I4/mcm Ba3SiO5(110) on P4/nmm ThOSe(001) | ML-r2SCAN+rVV10 with HSE06 band edges | CBO (Ba3SiO5 − ThOSe): 3.32 eV
BeO (11-20) (P6_3mc)/InSe (0001) (P6_3/mmc) heterojunction | ML-r2SCAN+rVV10 with HSE06 band edges | CBO (BeO − InSe): 5.57 eV
ZnGa2O4 (100) (Fd-3m)/ZnSe (110) (F-43m) heterojunction | ML-r2SCAN+rVV10 with HSE06 band edges | CBO (ZnGa2O4 − ZnSe): -0.60 eV
OsAl2 (101) (I4/mmm)/SrTiO3 (110) (Pm-3m) heterojunction | ML-r2SCAN+rVV10 with HSE06 band edges | CBO (OsAl2 − SrTiO3): 0.77 eV